According to ML-r2SCAN+rVV10 with HSE06 band edges, interstitial O in Al6TeO12 in R-3 (in the growth that favours it most) (remark: further charges may be stable) has a formation energy (EF = Eg/2) of 4.71 eV.
According to ML-r2SCAN+rVV10, the scandium antimonide Sc₂Sb in P4/nmm has a formation enthalpy of -0.92 eV per atom.
At the ML-DFT-r2SCAN level, Cu₂GeO₄(010) in P2₁/c (from the bulk band edges) shows a valence band maximum below the vacuum level of 6.72 eV.
According to ML-DFT-r2SCAN, non-crystalline Fe₆₀W₂₂B₁₈ (at.%) (remark: a learned potential made the glass) has a mass density ρm of 10.89 g/cm3.
At the ML-r2SCAN+rVV10 level, double-layer TiAsSe₃ (remark: this method failed a lab check) shows an interfacial work of separation of 0.312 J m⁻².
At the ML-r2SCAN+U and HSE06 level, the lanthanum chromium oxide La₂CrO₅ in Pnma shows an ε∞ of 4.21.
At the ML-DFT-r2SCAN level, MnNb₉Te₃As₇Pd₃ in P4/mmm shows a formation enthalpy of -0.62 eV per atom.
At the ML-r2SCAN on a learned potential's paths level, Sc migration by the interstitial mechanism in Sc3AgN in Pm-3m (charge: 2, path: the easiest) shows a migration energy of 0.55 eV.